All results below come from a machine-learned surrogate that estimates what the named method would give; none is a calculation or measurement. Some random noise has been added.

Estimated solute segregation energy (energy with the dopant at its preferred interface site less that with it in the semiconductor) for one P atom in place of a host Si atom at an interface site in the Y₀.₈Sr₀.₂O₁.₄/Si(001) stack (remark: an idealized interface; a learned potential made the glass) (ML-DFT (r2SCAN)): -0.5 eV.
The ML-DFT (r2SCAN) data give the dopant segregation energy (best interface site relative to the semiconductor interior, negative if the interface is preferred) for S occupying one Si site at the junction of Ga₂O₃ and Si(001) (remark: an idealized interface; a learned potential made the glass) as -1.6 eV.
For the best-site segregation energy for an interface between ZrSi₂ and Ge(001) containing B substituting for Ge (remark: an idealized interface), the ML-DFT (r2SCAN) value is about -0.9 eV.
Note on the Zr_i defect at an interface site in the OsB₂/Ge(001) stack (remark: an idealized interface): segregation energy with ML-DFT (r2SCAN) is -3.0 eV.
With exchange and correlation described by ML-DFT (r2SCAN), the interface segregation energy (lowest-energy interface site minus semiconductor bulk site) for Te occupying one Si site where Ge₀.₃Si₀.₇O₂ meets Si(001) (remark: an idealized interface; a learned potential made the glass) is -2.15 eV.
What does ML-DFT (r2SCAN) give for the segregation energy (negative when the best interface site is more stable than a site inside the semiconductor) of a substitutional Mg atom at the interface between NbB₂ (AlB2 type) and Si(110) (remark: an idealized interface)? -3.3 eV.
Going by ML-DFT (r2SCAN), the best-site segregation energy for Sn occupying one Si site at the plane of contact between CaGe₂ and Si(111) (remark: an idealized interface) should be -0.3 eV.
Evaluating the interface segregation energy for Be occupying one Ge site at the interface between Pb (fcc) and Ge(001) (remark: an idealized interface) with ML-DFT (r2SCAN) gives about 0.0 eV.
We consider one Ni atom in an interstitial position at the interface of WP₂ on Si(111) (remark: an idealized interface), for which the ML-DFT (r2SCAN) segregation energy (energy change on moving the dopant from inside the semiconductor to its most stable interface site) is about -1.79 eV.
